Estimates, from a fitted model

For each compound: ML-estimated Debye temperature [kelvin]; ML-estimated formation enthalpy [eV/atom]; ML-estimated melting temperature [K]; ML-estimated highest zone-centre phonon frequency [cm⁻¹]
La1 O1 Pt3 | 241 -1.45 1946 397
Au0.07Pt3.93Si (P4/nmm) | 245 -0.41 1605 372
Li1 P1 Sr1 | 384 -1.11 1585 389
H6C6BrClO2 | 240 -0.23 408 3361
Ca1 Ga2 Ge2 | 319 -0.39 1027 251
Ba1 Bi4 Mg6 Se2 Te13 | 185 -0.74 1072 236
Ca2 O6 Os1 Tm1 (P2$_{1}$/c, monoclinic) | 455 -2.81 2144 785
Hf1 Nb1 Pt1 | 246 -0.73 2229 237
Ga2 Ge3 Ni3 O12 | 573 -1.86 1828 840
Ba1 Pb9 Ta2 | 117 -0.09 936 133
Ba4 Ga2 Sm1 (P2$_{1}$/c, monoclinic) | 133 -0.35 867 142
Nd1 Ni1 Sb1 | 260 -0.96 1587 197
Ca1 Ni1 Si3 | 490 -0.47 1417 384
Ti0.94Zr0.06W2O8 | 338 -2.48 1612 1046
CaAl0.85Ga0.15Ge | 312 -0.53 1286 367
Ba3 Hg4 S7 | 186 -1.19 1213 321